{"compound": "VPt3 on top of ZnO(0001)", "method": "ML-r2SCAN", "γ_int [J m⁻²]": 1.01}
{"compound": "amorphous Al0.5Si0.5O0.7N0.7 on InGaP2", "method": "ML-r2SCAN with hybrid band edges", "remark": "a learned potential made the glass; this method failed a lab check", "CBO (barrier for electrons) [eV]": 2.40}
{"compound": "Zn0.3125Cd0.6875Se/In0.5625Al0.0625Ga0.375As on In0.5625Al0.0625Ga0.375As(001)", "method": "ML-HSE06+SOC", "remark": "this method failed a lab check", "conduction-band offset (second layer minus the first layer) [eV]": -0.10}
{"compound": "La2Ti2Co4CuRu", "space_group": "P1", "method": "ML-r2SCAN", "plasma frequency ωp [eV]": 2.13}
{"compound": "monolayer ZrS2 on Mo(111)", "method": "ML-r2SCAN+rVV10 with HSE06 band edges", "remark": "this method failed a lab check", "barrier height ΦBn [eV]": 0.53}
{"compound": "Ni3P(110) [I-4] on top of Al(111) [Fm-3m]", "method": "ML-r2SCAN+rVV10", "remark": "this method failed a lab check", "work of interfacial separation [J m⁻²]": 2.82}
{"compound": "Cd5Se4S", "space_group": "P3m1", "system": "neutral Cd vacancy, Cd-rich", "method": "ML-r2SCAN+rVV10", "defect formation energy [eV]": 3.52}
{"compound": "Na2HfSiO5", "space_group": "P63/mmc", "method": "ML-HSE06", "predicted band gap Eg [eV]": 4.92}
{"compound": "Mg4MnO5", "space_group": "P2/c", "method": "ML-r2SCAN+U+rVV10", "predicted band gap Eg [eV]": 3.36}
{"compound": "non-crystalline La19.5Si13.9Sr4Ta2.4O46.3N13.8", "method": "ML-HSE06", "remark": "a learned potential made the glass", "predicted electronic band gap taking tail states into account [eV]": 4.12}
{"compound": "Li2Zn3Ge2S6", "space_group": "Immm", "method": "ML-r2SCAN+rVV10", "remark": "without LO-TO splitting", "highest phonon wavenumber at q = 0 (without LO–TO splitting) [cm^-1]": 381}
{"compound": "AgSeMoNpO8 (110) surface", "space_group": "P-1", "method": "an ML model of the study of adsorption in HSE06+D4 (starting from r2SCAN's structures)", "NH3 adsorption energy (HSE06+D4) [eV]": -1.19}